Properties predicted by machine learning.

At the ML-r²SCAN+rVV10 level, amorphous Ge56Sb44 oxide (remark: a learned potential made the glass) shows a density ρ of 4.7 g/cc.